Calculated results with some random noise added

baddeleyite-type HfO2, single Mg atom replacing Hf with the In-on-Hf substitution as its nearest neighbour / approximate HSE06 (remark: the host may rearrange around In_Hf–Mg_Hf(+1); the host may rearrange around In_Hf–Mg_Hf(0)) / transition level above valence band (+1/0) 0.69 eV